# Estimates from a network trained on simulations for materials that may not exist

[ML-HSE06] ScHf2O4(AsO4) (I-42m): estimated band gap = 5.85 eV
[ML-HSE06] Rh4TcO8 (No. 166): estimated band gap = 1.56 eV